Estimates for ideal, clean interfaces

- orthorhombic IrSi(010) on hexagonal MoP(10-11): estimated r²SCAN+rVV10 interfacial work of separation 3.52 J m⁻²
- hexagonal CrSb(10-10) on orthorhombic BaCO3(001): estimated r²SCAN+rVV10 (remark: this method failed a lab check: work of separation) interfacial work of separation 0.32 J m⁻²
- body-centered cubic Ta(110) on trigonal BiPO4(10-10): estimated r²SCAN+rVV10 (remark: this method failed a lab check: work of separation) interfacial work of separation 2.04 J m⁻²
- monoclinic NbSb2(20-1) on L12 VRh3(110): estimated r²SCAN+rVV10 interfacial work of separation 3.32 J m⁻²
- scheelite-type SrZnF4(001) on rhombohedral NaTmS2(10-14): estimated r²SCAN+rVV10 interfacial work of separation 1.05 J m⁻²
- tetragonal NbTe4(110) on CsCl-type HoRh(110): estimated r²SCAN+rVV10 interfacial work of separation 1.82 J m⁻²
- cubic Cs2PbCl6(110) on tetragonal AlInAs2(112) [zincblende (110)]: estimated r²SCAN+rVV10 interfacial work of separation 0.93 J m⁻²
- Chevrel-phase Mo3Te4(10-11) on orthorhombic HfSi(210): estimated r²SCAN+rVV10 interfacial work of separation 1.39 J m⁻²
- cubic YIr2(100) on cubic MgAu(100): estimated r²SCAN+rVV10 interfacial work of separation 2.87 J m⁻²
- tetragonal Pt2Si(101) on rhombohedral RbHoO2(10-11): estimated r²SCAN+rVV10 (remark: this method failed a lab check: work of separation) interfacial work of separation 0.8 J m⁻²
- Ba(110) on Pb-ended PbTiO3(100) (tetragonal perovskite structure): estimated r²SCAN+rVV10 (remark: this method failed a lab check: a work of adhesion's change between two substrates) interfacial work of separation 0.88 J m⁻²
- tetragonal Co2B(101) on tetragonal CuInSe2(110): estimated r²SCAN+rVV10 (remark: this method failed a lab check: work of separation) interfacial work of separation 1.73 J m⁻²
- cubic YZn(100) on cubic HfO2(111): estimated r²SCAN+rVV10 (remark: this method failed a lab check: work of separation) interfacial work of separation 1.59 J m⁻²
- orthorhombic Pd3B(001) on trigonal Sb2Te(0001): estimated r²SCAN+rVV10 interfacial work of separation 1.43 J m⁻²
- A15 W(111) on hexagonal Tm(0001): estimated r²SCAN+rVV10 interfacial work of separation 4.24 J m⁻²
- tetragonal CoPt(001) on orthorhombic IrGe(101): estimated r²SCAN+rVV10 interfacial work of separation 3.72 J m⁻²
- orthorhombic TiGe2(010) on tetragonal MnF2(101): estimated r²SCAN+rVV10 (remark: this method failed a lab check: work of separation) interfacial work of separation 0.74 J m⁻²
- monoclinic Sr2Ru3O10(10-1) on tetragonal Cu2CdSnS4(001): estimated r²SCAN+rVV10 (remark: this method failed a lab check: work of separation) interfacial work of separation 0.79 J m⁻²
- Fm-3m Na2O(111) on I-42d CdGeAs2(101): estimated r²SCAN+rVV10 interfacial work of separation 0.4 J m⁻²
- tetragonal NbPd3(101) on cubic CoSi2(110): estimated r²SCAN+rVV10 interfacial work of separation 3.84 J m⁻²
- Al3Sc(111) on Nb2O5(100) (B-type pentoxide structure): estimated r²SCAN+rVV10 (remark: this method failed a lab check: a work of adhesion's change between two substrates) interfacial work of separation 1.51 J m⁻²
- tetragonal MnAl(201) on rhombohedral Bi2Te3(0001): estimated r²SCAN+rVV10 (remark: this method failed a lab check: work of separation) interfacial work of separation 1.2 J m⁻²
- olivine-type BeAl2O4(100) on hexagonal SrAgP(10-12): estimated r²SCAN+rVV10 interfacial work of separation 2.23 J m⁻²
- Hf(0001) on PtSi(111) (MnP structure): estimated r²SCAN+rVV10 (remark: this method has passed no lab check, and failed one on pairs that react) interfacial work of separation 4.09 J m⁻²